These calculated values have been blurred a little, so none is exact.

Approximate dielectric-dependent hybrid + spin-orbit coupling predicts the conduction band step from PbSn0.75Ti0.25O3 to Sr0.5Pb0.5Hf0.25Ti0.75O3 for PbSn0.75Ti0.25O3/Sr0.5Pb0.5Hf0.25Ti0.75O3 on PbSn0.75Ti0.25O3(001) (remark: this method failed a lab check: barrier for electrons) to be about -0.48 eV.
Entry for a-Ti0.50(Si,Ge)0.50/Si0.5Ge0.5 contact sample 5 with interstitial S in the film (site 3, neighbors: 3 Ti, 3 Ge, 2 Si): approximate r2SCAN (VASP, relaxed) change in electron Schottky barrier height = 0.00 eV.
[approximate r2SCAN (VASP, relaxed)] The impurity segregation energy from the bulk for the indium dopant replacing silicon at site 1 of atomic plane 3 (coordinated by 4 Si) at the interface between silicon and amorphous Ti0.33Si0.67, sample 4 is about -0.30 eV.
At the approximate r2SCAN+rVV10 level, the energy per unit area to separate the interface into unrelaxed slabs for monolayer PtSe2 on 1T-TaSe2 is about 0.41 J/m2.
In the case of N on O's site in cubic Y2O3 (Ia-3), the metastable (3+/2+) charge transition level above the VBM from approximate r²SCAN is 0.45 eV.
[approximate r2SCAN+rVV10 with HSE06 band edges] The conduction band step from BaZrN2 to PtGeSe for Pca21 PtGeSe(010) on P4/nmm BaZrN2(001) is -1.9 eV.
Within approximate HSE06, the highest saddle-point energy for solute jumps for Sb migration by the vacancy mechanism in AlAs (F-43m, zinc-blende, on As's site, paired with a vacancy of As, charge -1) comes to 2.06 eV.
Based on approximate HSE06, the migration barrier for 3D diffusion for Ar_i diffusion in ZnS (F-43m, zinc-blende, net charge 0) (remark: The lowest form's or the saddle's largest moves, in the smaller cell and then in HSE06, add up to over 0.8 Å, so HSE06's value is less sure) is estimated at about 0.20 eV.
Using approximate r²SCAN, we find that the migration barrier for 3D diffusion for Na migration by the vacancy mechanism in CaF2 (Fm-3m, fluorite-type, on Ca's site, paired with a vacancy of Ca, charge -3) (remark: The guest and the vacancy have formal charges of one sign, so they may repel, and be kept together only by the definition) is about 2.31 eV.
The metastable (-/2-) charge transition level below the CBM obtained with approximate HSE06 for Ca on Zr's site next to La on Zr's site in monoclinic ZrO2 (P21/c) (remark: the host may rearrange around Ca_Zr–La_Zr(-1)) is about 3.0 eV.
The approximate HSE06 prediction for the pairing energy (neutral pair from neutral constituents, positive = bound) of the Y-Al pair (Y_Zr–Al_Hf) in ordered Hf0.5Zr0.5O2 (Pc, ordered alloy structure) (remark: the host may rearrange around Al_Hf–Y_Zr(0)) is 1.0 eV.
When Si0.5Ge0.5 on (110) Si with Bi substitution for either Ge or Si at the interface (1.19×10¹⁴ cm⁻²) (remark: the alloy is an ordered stand-in) is treated with approximate r²SCAN, the energy on the Ge site in the first atomic layer of Si0.5Ge0.5 relative to the main interface site is 0.02 eV.
With approximate r²SCAN, the upper limit of the migration energy for three-dimensional diffusion for Ti_i diffusion in La2O3 (P-3m1, hexagonal, net charge +4) (remark: The lowest form's or the saddle's largest moves, in the smaller cell and then in HSE06, add up to over 0.8 Å, so HSE06's value is less sure) is about 2.3 eV.
